Estimated by a model fitted to DFT

compound & functional & remark & work of separation [J m⁻²] \\
\hline
Pm-3m VIr3(110) on Pm-3n Mo3Ge(100) & ML-r²SCAN+rVV10 & - & 5.5 \\
cubic ScNiSb(110)/tetragonal BaZrN2(001) stack & ML-r²SCAN+rVV10 & - & 1.2 \\
fcc Au(111)/orthorhombic NiSi(111) stack & ML-r²SCAN+rVV10 & - & 2.55 \\
tetragonal Nb4N5(001)/trigonal CdAs2O6(10-10) stack & ML-r²SCAN+rVV10 & this method failed a lab check: work of separation & 3.17 \\
face-centered cubic Ag(100)/L12 HfIr3(100) stack & ML-r²SCAN+rVV10 & - & 3.35 \\
orthorhombic ZrPtGe(001)/monoclinic BiSe2(10-1) stack & ML-r²SCAN+rVV10 & this method failed a lab check: work of separation & 2.18 \\
hexagonal Nb5N6(0001)/orthorhombic Ag3Sn(100) stack & ML-r²SCAN+rVV10 & - & 1.96 \\
cubic BaNbO3(100)/cubic HfN(100) stack & ML-r²SCAN+rVV10 & - & 1.69 \\
TiN(001) on V-terminated V3Si(001) & ML-r²SCAN+rVV10 & this method has passed no lab check, and failed one on pairs that react & 2.79 \\
tetragonal MnIr(112)/monoclinic InTaO4(110) stack & ML-r²SCAN+rVV10 & this method failed a lab check: work of separation & 2.05 \\
marcasite-type CuSe2(010)/orthorhombic BaCl2(001) stack & ML-r²SCAN+rVV10 & this method failed a lab check: work of separation & 0.27 \\
Pm-3m PdCu3(100) on R-3 NiTiO3(0001) & ML-r²SCAN+rVV10 & this method failed a lab check: work of separation & 1.59 \\
tetragonal ZrAl3(001)/cubic ZrMo2(100) stack & ML-r²SCAN+rVV10 & - & 3.71 \\
P63/mmc PtSb(10-10) on Fm-3m NaCl(100) & ML-r²SCAN+rVV10 & this method failed a lab check: work of separation & 0.23 \\
tetragonal Si3Ge(112) [diamond structure (110)]/rhombohedral RbDyO2(10-14) stack & ML-r²SCAN+rVV10 & - & 1.02 \\
Fm-3m PtSn2(111) on Pnnm FeAs2(001) & ML-r²SCAN+rVV10 & this method failed a lab check: work of separation & 1.54 \\